Machine-learning estimates, not calculations

## 3C-SiC, 1NN complex of the Na_i defect with a single O atom replacing C
ML-predicted HSE06 results
neutral-state association energy: 0.9 eV

## wurtzite ZnO, substitutional K on the Zn sublattice diffusing with a Zn vacancy in charge state -3
ML-r2SCAN results
diffusion barrier: 1.5 eV

## wurtzite GaN, first-neighbour pair formed by the C_N substitutional defect and Se at a site normally held by N
ML-estimated HSE06 results
charge-neutral pair binding energy: 2.91 eV

## diamond cubic Si [Fd-3m], 1NN complex of substitutional Cd on the Si site with an extra O atom between lattice sites
ML-estimated HSE06 results
remark: shallow levels aren't counted
0/-1 charge-state transition energy above the VBM: 0.91 eV

## β-Si3N4, nearest-neighbor pair of Ge at a Si site and Ca in place of one Si atom
estimated HSE06 results
complex binding energy for total charge 0: 0.23 eV

## crystalline InGaZnO4, with Ga and Zn ordered in rows, one P atom in place of a host O atom adjacent to a single Na atom replacing Zn
surrogate HSE06 results
remark: shallow levels aren't counted
transition level above valence band (0/-1): 2.42 eV

## bulk hexagonal BN, +3 state of La(i)
surrogate HSE06 results
hopping barrier for long-range diffusion: 1.09 eV

## alpha-Al2O3 [R-3c], Sn on Al's site next to interstitial Be
ML-HSE06 results
remark: shallow levels aren't counted
CBM-referenced depth of ε(+1/-1): 1.64 eV

## zinc-blende GaAs [F-43m], F on As's site next to S on As's site
estimated HSE06 results
binding energy (positive if they attract) (F_As(-2) + S_As(+1) → F_As–S_As(-1)): 1.06 eV

## zinc-blende CdTe [F-43m], nearest-neighbor pair of a Fe_i interstitial and substitutional Sr on the Cd sublattice
ML-estimated HSE06 results
Fermi-level-dependent binding energy at the conduction band's bottom: 0.11 eV

## cubic diamond (C), C interstitial immediately neighbouring the F interstitial
surrogate HSE06 results
remark: shallow levels aren't counted
ε(0/-1) − E_V: 2.34 eV

## HfZrO4 [Pc], one Sr atom in place of a host Hf atom as a nearest neighbour of interstitial K, an ordered alloy
ML-predicted HSE06 results
binding energy (positive if they attract) (between neutral defects): 4.41 eV